LiCa2La2AsS4 [C2/m], (100) surface / ML-r2SCAN+rVV10 / ionization potential (IP) 4.28 eV
triclinic TaSb3O7(1-11) surface [P-1, no. 2] / ML-r2SCAN+rVV10 / ionization potential (IP) 5.77 eV
monoclinic Ag2CdSnS4(010) surface [Pc, no. 7] / ML-r2SCAN+rVV10 / ionization potential (IP) 6.02 eV
triclinic Na2UW2O10(2-21) surface [P-1, no. 2] / ML-r²SCAN / ionization potential (IP) 7.35 eV
orthorhombic Sr3C4Te(010) surface [Immm, no. 71] / ML-r²SCAN / ionization potential (IP) 4.21 eV
hexagonal KNaS2(11-20) surface [P-62m, no. 189] / ML-r2SCAN+rVV10 / ionization potential (IP) 2.89 eV
RuGeAsP [Pnma], (102) surface / ML-r²SCAN / ionization potential (IP) 4.96 eV
tetragonal BaMn2AsP(001) surface [I4mm, no. 107] / ML-r²SCAN / ionization potential (IP) 1.36 eV
tetragonal SrInAlSe4(110) surface [P4/nbm, no. 125] / ML-r²SCAN / ionization potential (IP) 4.52 eV
Y2SeS2 [Pnma], (301) surface / ML-r²SCAN / ionization potential (IP) 5.83 eV
Ag5BiS4 [Pmmn], (021) surface / ML-r²SCAN / ionization potential (IP) 5.24 eV
Ba2S(SH)2 [R-3m], (0001) surface / ML-r²SCAN / ionization potential (IP) 4.99 eV
orthorhombic Cu2CrSiS4(100) surface [Pmmn, no. 59] / ML-r2SCAN+rVV10 / ionization potential (IP) 5.19 eV
HfWO4 [P2/c], (110) surface / ML-r²SCAN / ionization potential (IP) 4.79 eV
orthorhombic LiNH2SO3(010) surface [Pca21, no. 29] / ML-r²SCAN / ionization potential (IP) 7.23 eV
orthorhombic CaTaO2N(010) surface [Pmc21, no. 26] / ML-r²SCAN / ionization potential (IP) 5.20 eV
orthorhombic Zn2PdO4(101) surface [Imma, no. 74] / ML-r2SCAN+rVV10 / ionization potential (IP) 4.79 eV
tetragonal CuAlSi2P4(101) surface [I-4, no. 82] / ML-r2SCAN+rVV10 / ionization potential (IP) 5.30 eV
MgBeZn2S4 [I-42m], (102) surface / ML-r2SCAN+rVV10 / ionization potential (IP) 6.51 eV
CsRb2Li3Se6O21 [P-6], (11-21) surface / ML-r²SCAN / ionization potential (IP) 7.07 eV
CsH2PO4 [P21/m], (10-1) surface / ML-r²SCAN / ionization potential (IP) 6.60 eV
orthorhombic BaSbO2Cl(130) surface [Cmcm, no. 63] / ML-r2SCAN+rVV10 / ionization potential (IP) 4.95 eV
rhombohedral Cd4ZnTe5(11-20) surface [R3m, no. 160] / ML-r2SCAN+rVV10 / ionization potential (IP) 5.53 eV
Ba2OCl2 [Ibam], (010) surface / ML-r²SCAN / ionization potential (IP) 5.03 eV